Estimated by a model fitted to DFT

When Au (111)/ZrO2-terminated cubic perovskite-type BaZrO3 (001) is calculated with ML-r2SCAN+rVV10 (remark: this method failed a lab check: a work of adhesion's change between two substrates), the separation work is 0.89 J/m². When the TaSb2 (001) [C2/m]/SrCaSi (100) [Pnma] interface is calculated with ML-r2SCAN+rVV10 (remark: this method failed a lab check: work of separation), the ideal work of separation (W_sep) is 1.78 J/m². We ran ML-r2SCAN+rVV10 on R32 Ni3Se2(10-11) on Fm-3m Co2MnAl(110) and found that its ideal work of separation (W_sep) is 2.13 J/m². We ran ML-r2SCAN+rVV10 on the HgIn (01-12) [R-3m]/NbGa3 (001) [I4/mmm] interface and found that its ideal work of separation (W_sep) is 1.85 J/m². When I4/m Ti4O5(100) on P4/nmm TaMoN(001) is calculated with ML-r2SCAN+rVV10, the ideal work of separation (W_sep) is 2.13 J/m². When the ZrRh3 (111) [Pm-3m]/RhSi (111) [P213] interface is calculated with ML-r2SCAN+rVV10, the ideal work of separation (W_sep) is 4.12 J/m². When the HfB12 (110) [Fm-3m]/RbYS2 (10-14) [R-3m] interface is calculated with ML-r2SCAN+rVV10 (remark: this method failed a lab check: work of separation), the ideal work of separation (W_sep) is 1.21 J/m². We ran ML-r2SCAN+rVV10 on Fd-3m YRh2(110) on Fm-3m Cs2SnCl6(110) (remark: this method failed a lab check: work of separation) and found that its ideal work of separation (W_sep) is 1.52 J/m².